| Formula | Theory | Remark | Formation energy per atom [eV per atom] |
|---|---|---|---|
| a-Al0.73La0.19Si0.08O0.447N0.729 | ML-r²SCAN+rVV10 | a learned potential made the glass | -2.09 |
| amorphous Mo45K27Ba28 alloy | ML-DFT-r2SCAN | a learned potential made the glass | 0.13 |
| a-Si0.66Ca0.34O1.356N0.203 | ML-r²SCAN+rVV10 | a learned potential made the glass | -2.87 |
| amorphous Fe66P19B11Ti4 alloy | ML-DFT-r2SCAN | a learned potential made the glass | -0.15 |
| amorphous Mo47Ti33Au20 alloy | ML-DFT-r2SCAN | a learned potential made the glass | 0.05 |
| amorphous Zr75Hf13H5N7 at 2.393 g/cm³ | ML-r²SCAN+rVV10 | a learned potential made the glass | -0.14 |
| a-Zr0.7Hf0.15Al0.09La0.06O0.525N0.933 | ML-r²SCAN+rVV10 | a learned potential made the glass | -2.35 |
| a-Hf0.58La0.28Si0.14O1.049N0.541 | ML-r²SCAN+rVV10 | a learned potential made the glass | -2.93 |
| amorphous 38HfO2–34SiO2–28ZrO2 (mol%) | ML-r²SCAN+rVV10 | a learned potential made the glass | -3.42 |
| amorphous As29Si18Nb40Se13 | ML-r²SCAN+rVV10 | a learned potential made the glass | -0.44 |
| amorphous 28.1Y2O3–51.9SiO2–20B2O3 (mol%) | ML-r²SCAN+rVV10 | a learned potential made the glass | -3.23 |
| a-Ge0.72Y0.21B0.07O0.78N0.72 | ML-r²SCAN+rVV10 | a learned potential made the glass | -1.44 |
| a-C82H18 (1.898 g/cm3) | ML-r²SCAN+rVV10 | a learned potential made the glass | 0.40 |
| amorphous Ta67Te28In5 oxide | ML-r²SCAN+rVV10 | a learned potential made the glass | -2.50 |
| amorphous 74ZnO–8.3Ga2O3–15.5SiO2–2.2In2O3 (mol%) | ML-r²SCAN+rVV10 | a learned potential made the glass | -1.91 |
| amorphous Fe73B18Si9 alloy | ML-DFT-r2SCAN | a learned potential made the glass | -0.02 |